Ag(Zr) alloy at 600 K
functional: ML-r2SCAN
GB segregation free energy: -0.14 eV

Rb4K2Zr2Se2BrClF8 (P4mm)
functional: ML-r2SCAN
estimated bandgap: 3.77 eV

Ti(0001) bonded to ReB2(11−20)
functional: ML-r²SCAN+rVV10
remark: this method failed a lab check
reversible work per unit area to separate the interface into two free surfaces: 6.06 J/m2

Bi4O5 (Pmmm)
functional: ML-r²SCAN+U
bulk elastic modulus: 40.6 GPa

BiCuMgS3 (P21/m), at 300 K
functional: ML-r2SCAN
isotopically pure lattice thermal conductivity: 1.39 W/m-K

MgGa2 in contact with 4H-SiC(0001)
functional: ML-r²SCAN with HSE06 band edges
remark: this method failed a lab check
Schottky barrier height for electrons: 1.39 eV

amorphous SiBO (atomic ratio Si:B:O = 50:34:16, 2.331 g/cm3)
functional: ML-r²SCAN+rVV10
remark: a learned potential made the glass
ΔE_form: -0.32 eV per atom

V4W8Cu3 (I4/mmm)
functional: ML-r2SCAN
bulk elastic modulus: 249 GPa

rhombohedral GeSb2Te4(0001)/SiO2(100) [P41212], lattice match 2
functional: ML-r²SCAN+rVV10 with HSE06 band edges
Ev(GeSb2Te4) - Ev(SiO2): 3.91 eV

monolayer HfS2 on Re(10-10)
functional: ML-r²SCAN+rVV10
unrelaxed work of adhesion: 2.18 J/m2

magnesiotaaffeite-2N'2S (Al8BeMg3O16)
functional: ML-r2SCAN
bulk elastic modulus: 205 GPa

(110)-oriented IrCa2O4 surface (P4/mmm), from the bulk band edges
functional: ML-HSE06
E_vac − E_VBM: 4.76 eV